Predictions of a model fitted to DFT

formula  theory  remark  CBM of Sm0.8Mg0.2O1.4 relative to GaN [eV]
interface between Sm0.8Mg0.2O1.4 and GaN  ML-r2SCAN with hybrid band edges  a learned potential made the glass; this method failed a lab check; 4f levels left out  1.25